# Properties predicted by machine learning for possibly hypothetical materials

1. Al0.5Ga0.5P/In0.1875Ga0.8125As0.8125P0.1875 on GaAs(110): ML-HSE06 with spin–orbit coupling (remark: this method failed a lab check) valence band step from In₀.₁₈₇₅Ga₀.₈₁₂₅As₀.₈₁₂₅P₀.₁₈₇₅ to Al₀.₅Ga₀.₅P -0.61 eV
2. Hg0.5Zn0.5S/In0.4375Al0.125Ga0.4375P on GaAs(001): ML-HSE06 with spin–orbit coupling (remark: this method failed a lab check) valence band step from In₀.₄₃₇₅Al₀.₁₂₅Ga₀.₄₃₇₅P to Hg₀.₅Zn₀.₅S -0.46 eV